Surrogate-model predictions

Q: What does ML-r2SCAN+rVV10 give for tetragonal Ta$_{2}$B(211) deposited on rock-salt MgO(100) (remark: this method failed a lab check: work of separation)?
A: The work of separation is 0.93 J m⁻².

Q: What does ML-r2SCAN+rVV10 give for Y(0001) on a TiC(001) substrate (remark: this method has passed no lab check, and failed one on pairs that react)?
A: The work of separation is 2.75 J m⁻².

Task: estimate the ML-r2SCAN+rVV10 result for Cmcm Y3Ge4(001) on P6/mmm YSi2(11-20).
Answer: work of separation 1.71 J m⁻²

Task: estimate the ML-r2SCAN+rVV10 result for cubic Laves phase ZrW$_{2}$(111) deposited on L21 Co$_{2}$FeAl(111).
Answer: work of separation 4.77 J m⁻²

Q: What does ML-r2SCAN+rVV10 give for CsCl-type HoHg(110) deposited on hexagonal Nb$_{3}$Te$_{4}$(10$\bar{1}$0)?
A: The work of separation is 1.79 J m⁻².

Q: What does ML-r2SCAN+rVV10 give for Pm-3m FeCo(110) on R-3m KErS2(0001) (remark: this method failed a lab check: work of separation)?
A: The work of separation is 0.42 J m⁻².

Task: estimate the ML-r2SCAN+rVV10 result for hexagonal Ti(10$\bar{1}$0) deposited on tetragonal W$_{5}$Si$_{3}$(110).
Answer: work of separation 4.85 J m⁻²

Q: What does ML-r2SCAN+rVV10 give for orthorhombic Ag$_{3}$PS$_{4}$(010) deposited on tetragonal TeO$_{2}$(100)?
A: The work of separation is 0.21 J m⁻².

Task: estimate the ML-r2SCAN+rVV10 result for cubic LaPd$_{3}$(111) deposited on cubic PtAl(111).
Answer: work of separation 3.08 J m⁻²

Task: estimate the ML-r2SCAN+rVV10 result for tetragonal RbN$_{3}$(001) deposited on rhombohedral GeTe(11$\bar{2}$0).
Answer: work of separation 0.32 J m⁻²

Q: What does ML-r2SCAN+rVV10 give for hexagonal Cd(10$\bar{1}$1) deposited on body-centered tetragonal In(110)?
A: The work of separation is 1.04 J m⁻².

Task: estimate the ML-r2SCAN+rVV10 result for trigonal ZrTe$_{2}$(0001) deposited on hexagonal CdS(0001)A (remark: this method failed a lab check: work of separation).
Answer: work of separation 0.42 J m⁻²

Q: What does ML-r2SCAN+rVV10 give for Fm-3m TiN(100) on Fm-3m CaSe(100) (remark: this method failed a lab check: work of separation)?
A: The work of separation is 0.63 J m⁻².

Task: estimate the ML-r2SCAN+rVV10 result for tetragonal YB$_{4}$(100) deposited on cubic NaBr(100) (remark: this method failed a lab check: work of separation).
Answer: work of separation 0.72 J m⁻²

Q: What does ML-r2SCAN+rVV10 give for R-3m GaGeTe(0001) on F-43m InP(110)?
A: The work of separation is 0.21 J m⁻².

Q: What does ML-r2SCAN+rVV10 give for Pmmn Ag3Sn(001) on Fdd2 Ba3P4(010) (remark: this method failed a lab check: work of separation)?
A: The work of separation is 0.87 J m⁻².

Q: What does ML-r2SCAN+rVV10 give for wurtzite-stannite Cu$_{2}$ZnSiS$_{4}$(010) deposited on trigonal SnS$_{2}$(0001)?
A: The work of separation is 0.37 J m⁻².

Task: estimate the ML-r2SCAN+rVV10 result for orthorhombic TiSi(210) deposited on trirutile MgTa$_{2}$O$_{6}$(101) (remark: this method failed a lab check: work of separation).
Answer: work of separation 0.96 J m⁻²

Task: estimate the ML-r2SCAN+rVV10 result for tetragonal Ti$_{5}$Si$_{4}$(101) deposited on hexagonal Co(0001).
Answer: work of separation 3.98 J m⁻²

Q: What does ML-r2SCAN+rVV10 give for rhombohedral LiPb(10$\bar{1}$1) deposited on orthorhombic ZnGeN$_{2}$(100) (remark: this method failed a lab check: work of separation)?
A: The work of separation is 1.92 J m⁻².

Q: What does ML-r2SCAN+rVV10 give for P4/mmm FeNi(001) on Fd-3m LaRu2(100)?
A: The work of separation is 3.68 J m⁻².

Q: What does ML-r2SCAN+rVV10 give for P63/mmc Cd(0001) on P42/nmc HfO2(100) (remark: this method failed a lab check: work of separation)?
A: The work of separation is 0.66 J m⁻².

Task: estimate the ML-r2SCAN+rVV10 result for hexagonal LaGa$_{2}$(0001) deposited on cubic Ca(111).
Answer: work of separation 1.91 J m⁻²

Q: What does ML-r2SCAN+rVV10 give for cubic LaSn$_{3}$(100) deposited on orthorhombic NiGe(011)?
A: The work of separation is 1.87 J m⁻².